Rough figures, taken from calculations and perturbed at random

When Pd on Ni moving with a neighbouring V_Ni in NiSi2 (space group Fm-3m) (fluorite-type) is calculated with approximate r2SCAN (remark: In r2SCAN the search met a form with two or more host atoms on other elements' sites, 2.0 eV under the path's top), the migration barrier (in all three dimensions) is 3.38 eV.
When interstitial bromine diffusion in HfO2 (space group Pca21) (polar orthorhombic, charge -1) is calculated with approximate HSE06 (remark: In r2SCAN a form with the displaced host atom further from the guest, or the host further rearranged, lies up to 0.3 eV below the lowest compact form), the migration energy (along [0 0 1]) is 1.21 eV.
We ran approximate HSE06 on the Mg-on-Ga substitution in the first coordination shell of interstitial Ga in wurtzite GaN (remark: Mg_Ga–Ga_i(+2) has rearranged away from the named sites) and found that its binding energy for Mg_Ga(-1) + Ga_i(+3) → Mg_Ga–Ga_i(+2) is 3.96 eV.
When Al on Si's site next to O on C's site in 4H-SiC is calculated with approximate HSE06, the neutral-state association energy is 3.34 eV.
We ran approximate HSE06 on the first-neighbour pair formed by Zn on the Al sublattice and Si on the Al sublattice in w-AlN and found that its binding energy (positive if they attract) (between neutral defects) is 5.51 eV.
When the first-neighbour pair formed by a vacant Zn site and the Zn monovacancy in zinc-blende ZnTe is calculated with approximate HSE06 (remark: v_Zn–v_Zn can rearrange into a lower defect), the binding energy for v_Zn(-1) + v_Zn(-1) → v_Zn–v_Zn(-2) is 0.84 eV.
We ran approximate HSE06 on the Ge-on-Al substitution with interstitial O as its nearest neighbour in alpha-Al2O3 (space group R-3c) and found that its (+1/-1) level measured from the valence band maximum is 3.68 eV.
When the B_C-Mg_C complex in diamond is calculated with approximate HSE06, the thermodynamic charge transition level (+1/0) from the valence band is 0.67 eV.
When a complex of a V_Ga vacancy and the phosphorus vacancy in zinc-blende GaP is calculated with approximate HSE06 (remark: v_Ga can rearrange into a lower defect; v_P can rearrange into a lower defect), the binding energy for E_F pinned at mid-gap is 2.49 eV.
We ran approximate HSE06 on a vacant Mg site paired with the Mg vacancy in rock-salt MgO (remark: the host may rearrange around v_Mg–v_Mg(+1); a lower state of v_Mg–v_Mg(+1) may be missing; v_Mg–v_Mg(0) can rearrange into a lower defect; the host may rearrange around v_Mg–v_Mg(0)) and found that its transition level above valence band (+1/0) is 0.95 eV.
We ran approximate HSE06 on La on the Sr sublattice as a nearest neighbour of one Nb atom in place of a host Ti atom in tetragonal SrTiO3 (remark: sensitive to the host's soft mode; the perfect host can distort, which the reference lacks) and found that its energy released by the reaction La_Sr(+1) + Nb_Ti(+1) → La_Sr–Nb_Ti(+2) is -0.24 eV.
When C on Ge's site next to C on Ge's site in germanium is calculated with approximate HSE06, the transition level above valence band (-2/-3) is 0.53 eV.